Surrogate-model predictions

HfO2 in Pca21, vacancy-mediated Fe diffusion, polar orthorhombic, on Hf's site, paired with a vacancy of Hf, charge 0; ML-r2SCAN; diffusion barrier: 2.75 eV